About these data: all values are estimated by a machine-learned model of the named method and are neither calculated nor measured. Some random noise has been added.

Going by estimated HSE06, the binding energy (separated minus paired, all defects neutral) for the Ga monovacancy as a nearest neighbour of substitutional Ni on the Ga site in wurtzite GaN should be 1.0 eV.
[estimated r2SCAN] The energy of segregation (dopant at the optimal interface site minus dopant in the semiconductor) for one Ti atom in an interstitial position at an interface site in the PdGa5 (relaxed from COD 1522867)/Si(001) stack (remark: an idealized interface) is about -1.1 eV.
The value we adopt for the estimated r2SCAN interfacial work of separation of LaGaO3(120) (orthorhombic perovskite structure) covered first with O at 10.1 atoms per nm² and then with In(101) (remark: not checked against measurements) is 0.97 J/m2.
The value we adopt for the estimated r2SCAN+rVV10 relaxed work of separation (cost per unit area of detaching the film, with the impurity on the more favourable face) of an overlayer of Rh(001) on corundum-type Al2O3(0001) with a sheet density of 8.2e14 N atoms per cm² at the buried interface (remark: this method failed a lab check: a work of adhesion's change between two substrates) is 1.77 J/m².
Note that the estimated HSE06 pair binding energy for the Sn_Mo substitutional defect and substitutional Ge on the Mo site in adjacent positions in the monolayer MoS2 lattice (remark: all defects neutral) is 1.3 eV.
If you need the pair binding energy (neutral charge states, negative if unbound) for Li occupying one In site as a nearest neighbour of a single Nb interstitial in In2O3, estimated HSE06 gives 7.81 eV.
The estimated HSE06 prediction for the association energy (energy released on pairing, with all species neutral) of an interstitial Cl atom paired with interstitial Al at nearest-neighbour distance in Ge is 0.39 eV.
Checked the estimated HSE06 attachment energy (one extra neutral interstitial joining a neutral cluster, positive if bound) for interstitial Nb trapped by a cluster of two N substituted next to a vacancy in silicon and got 2.06 eV.
Our estimated r2SCAN estimate of the interfacial work of separation for Ru(0001) on β-silicon nitride-type Si3N4(10-10) with 5.7e14 H atoms per square centimetre between them (remark: not checked against measurements) is 1.1 J/m².
Question: For Li(110)/B-ended TiB2(0001) (aluminium diboride structure) with 0.89 ML of B between film and substrate (remark: not checked against measurements), what is the relaxed separation work in estimated r2SCAN? Answer: about 3.1 J/m².
For the segregation energy per atom (most stable interface position minus a position inside the semiconductor) for substitutional B on the Si site at the interface that Si(001) forms with Au (remark: an idealized interface), the estimated r2SCAN value is -0.5 eV.
If estimated HSE06 is used for the nearest-neighbour pair of the B_Zr substitutional defect and a single Zr interstitial in ZrO2 (P21/c), the resulting pair dissociation energy (energy needed to split the neutral pair into isolated neutral defects) is 6.3 eV.
Density functional theory with estimated HSE06 puts the vacancy-dopant cluster binding energy (amount by which the neutral cluster lies below all its isolated neutral parts) for a dopant-vacancy complex of composition Be4V in germanium at 2.28 eV.
The film-substrate work of separation (including relaxation, with the impurity remaining on the surface where it is more stable) obtained with estimated r2SCAN+rVV10 for Cu(111) on tetragonal zirconia-type ZrO2(101) with 2.2e14 F atoms per square centimetre where the two meet (remark: this method failed a lab check: a work of adhesion's change between two substrates) is about 1.09 J/m².
Here the neutral complex binding energy for F occupying one Si site next to one B atom in place of a host Ge atom in SiGe, ordered as zinc blende (the real alloy is random) is given by estimated HSE06 as about 1.1 eV.
Here the stepwise interstitial binding energy for silicon containing the Na_i defect attached to a single Sb2V defect (remark: all defects neutral) is given by estimated HSE06 as 2.0 eV.
Result for the Nb interstitial and the Cu interstitial in adjacent positions in the 4H-SiC lattice (remark: all defects neutral), estimated HSE06 level, pair binding energy: 0.82 eV.
